Calculated results with some random noise added

| compound | symmetry | case | theory | remark | result |
|---|---|---|---|---|---|
| Si2N2O | Cmc21 | vacancy of O next to a vacancy of O | approximate HSE06 hybrid DFT | - | binding energy Eb (V_O⁰ + V_O⁰ -> (V_O–V_O)⁰, positive = bound) 0.03 eV |
| h-BN | P63/mmc | Si on B's site next to a vacancy of B | approximate HSE06 hybrid DFT | Si_B–v_B(-3) may not be converged; v_B can rearrange into a lower defect | binding energy Eb (Si_B⁻ + V_B²⁻ -> (Si_B–V_B)³⁻, positive = bound) 1.45 eV |
| 4H-SiC | - | complex formed by a vanadium atom occupying a silicon lattice site and the fluorine interstitial | approximate HSE06 hybrid DFT | - | (2+/+) charge transition level above the VBM 0.89 eV |
| alpha-Al2O3 | R-3c | Hf on Al's site next to Hf on Al's site | approximate HSE06 hybrid DFT | - | binding energy Eb (Hf_Al⁰ + Hf_Al⁰ -> (Hf_Al–Hf_Al)⁰, positive = bound) 1.62 eV |
| zinc-blende GaAs | F-43m | complex formed by a nitrogen atom occupying an arsenic lattice site and a gallium vacancy | approximate HSE06 hybrid DFT | - | (-/2-) charge transition level below the CBM 0.93 eV |
| ZrSiO4 | I41/amd | La on Zr's site next to N on O's site | approximate HSE06 hybrid DFT | La_Zr–N_O(+5) may not be converged; La_Zr–N_O(+4) may not be converged; the host may rearrange around La_Zr–N_O(+4); the host may rearrange around La_Zr–N_O(+5) | (5+/4+) charge transition level above the VBM 0.08 eV |
| monoclinic HfO2 | - | complex formed by a calcium atom occupying a hafnium lattice site and a tungsten atom occupying a hafnium lattice site | approximate HSE06 hybrid DFT | the host may rearrange around Ca_Hf(0) | binding energy Eb (neutral pair from neutral constituents, positive = bound) 5.16 eV |
| diamond-cubic Si | Fd-3m | migration of the S_Si–V_Si pair, 1+ charge state, unpaired electrons: 1 | approximate r2SCAN meta-GGA | The lowest form's or the saddle's largest moves, in the smaller cell and then in HSE06, add up to over 0.8 Å, so HSE06's value is less sure | ΔEm for 3D migration 1.93 eV |
| monoclinic ZrO2 | P2_1/c | complex formed by a fluorine atom occupying an oxygen lattice site and an oxygen vacancy | approximate HSE06 hybrid DFT | - | (0/-) charge transition level above the VBM 5.21 eV |
| wurtzite AlN | P6_3mc | chlorine diffusing interstitially, 1+ charge state | approximate r2SCAN meta-GGA | - | ΔEm for 3D migration 1.32 eV |
| rock-salt TiC | Fm-3m | migration of the In_Ti–V_Ti pair | approximate r2SCAN meta-GGA | The search reached its limit of time before it had tried every likely hop, so a lower path is likelier than usual; The C atoms round a vacancy of Ti can bond to each other in many ways, of which a search meets only some | ΔEm for 3D migration 5.85 eV |
| monoclinic Ga2O3 | - | complex formed by a lithium atom occupying a gallium lattice site and a lithium atom occupying a gallium lattice site | approximate HSE06 hybrid DFT | - | (-/3-) charge transition level above the VBM 2.5 eV |
| bixbyite In2O3 | Ia-3 | N on O's site next to a vacancy of In | approximate HSE06 hybrid DFT | - | (4+/2+) charge transition level above the VBM 1.33 eV |
| low quartz (SiO2) | - | complex formed by a fluorine atom occupying an oxygen lattice site and the fluorine interstitial | approximate HSE06 hybrid DFT | F_i can rearrange into a lower defect | binding energy Eb (Fermi energy at mid-gap, positive = bound) 3.06 eV |
| 2H-WSe2 | P63/mmc | Cl on Se's site next to a vacancy of W | approximate HSE06 hybrid DFT | at or just beyond a band edge in HSE06 | (+/0) charge transition level below the CBM 1.49 eV |
| cubic Y2O3 | Ia-3 | Zr on Y's site next to a vacancy of O | approximate HSE06 hybrid DFT | - | (+/0) charge transition level above the VBM 5.49 eV |
| rutile SnO2 | P42/mnm | Ga on Sn's site next to a vacancy of O | approximate HSE06 hybrid DFT | - | binding energy Eb (Fermi energy at the conduction band edge, positive = bound) 0.38 eV |
| InGaZnO4 | P2/m | Sn on In's site next to a vacancy of Zn, an ordered alloy | approximate HSE06 hybrid DFT | the host may rearrange around Sn_In–v_Zn(+1); Sn_In–v_Zn can rearrange into a lower defect; the host may rearrange around v_Zn(+1); a lower state of v_Zn(+1) may be missing | binding energy Eb (Fermi energy at the valence band edge, positive = bound) -1 eV |
| beta-Si3N4 | - | complex formed by an aluminum atom occupying a silicon lattice site and a titanium atom occupying a silicon lattice site | approximate HSE06 hybrid DFT | - | binding energy Eb (Al_Si⁻ + Ti_Si⁰ -> (Al_Si–Ti_Si)⁻, positive = bound) 0.25 eV |
| ZrHfO4 | Pc | complex formed by a carbon atom occupying an oxygen lattice site and a gallium atom occupying a hafnium lattice site, ordered arrangement of the alloy atoms | approximate HSE06 hybrid DFT | the host may rearrange around C_O–Ga_Hf(+5); C_O–Ga_Hf(+5) may not be converged; the host may rearrange around C_O(+6); C_O(+6) may not be converged | binding energy Eb (C_O⁶⁺ + Ga_Hf⁻ -> (C_O–Ga_Hf)⁵⁺, positive = bound) 2.69 eV |
| zinc-blende InP | F-43m | migration of the Se_P–V_P pair, neutral charge state | approximate HSE06 hybrid DFT | - | ΔEm for 3D migration 2.3 eV |
| CuAu-I ordered GaInAs2 | - | complex formed by a tin atom occupying an indium lattice site and the hydrogen interstitial, ordered arrangement of the alloy atoms | approximate HSE06 hybrid DFT | - | binding energy Eb (neutral pair from neutral constituents, positive = bound) -0.24 eV |
| wurtzite GaN | P6_3mc | complex formed by a beryllium atom occupying a gallium lattice site and an iron atom occupying a gallium lattice site | approximate HSE06 hybrid DFT | - | (0/-) charge transition level above the VBM 1.28 eV |
| ordered zinc-blende SiGe | F-43m | zirconium diffusing interstitially, 1+ charge state, unpaired electrons: 3 | approximate HSE06 hybrid DFT | If the spin changes on the way, to 1 unpaired electrons, the barrier in r2SCAN could be as low as 1.99 eV; If the spin changes on the way, to 1 unpaired electrons, the barrier in HSE06 could be as low as 2.05 eV | ΔEm for 3D migration 2.59 eV |
| zinc-blende BAs | F-43m | sodium diffusing interstitially, 1+ charge state | approximate r2SCAN meta-GGA | - | ΔEm for 3D migration 2.23 eV |
| fcc Ag | Fm-3m | migration of the Ta_Ag–V_Ag pair | approximate r2SCAN meta-GGA | The lowest form has the vacancy as far from the guest as the definition allows, so they may repel, and be kept together only by the definition | ΔEm for 3D migration 0.97 eV |
| 2H-WS2 | P63/mmc | N on S's site next to a vacancy of S | approximate HSE06 hybrid DFT | - | binding energy Eb (N_S⁻ + V_S⁰ -> (N_S–V_S)⁻, positive = bound) 0.05 eV |
| B1 MgO | - | complex formed by a fluorine atom occupying an oxygen lattice site and a lithium atom occupying a magnesium lattice site | approximate HSE06 hybrid DFT | - | binding energy Eb (F_O⁺ + Li_Mg⁻ -> (F_O–Li_Mg)⁰, positive = bound) 0.31 eV |
| hexagonal La2O3 | - | complex formed by a nitrogen atom occupying an oxygen lattice site and a zirconium atom occupying a lanthanum lattice site | approximate HSE06 hybrid DFT | the host may rearrange around N_O–Zr_La(+6); N_O–Zr_La(+6) may not be converged; the host may rearrange around N_O(+5); N_O(+5) may not be converged | binding energy Eb (N_O⁵⁺ + Zr_La⁺ -> (N_O–Zr_La)⁶⁺, positive = bound) 0.76 eV |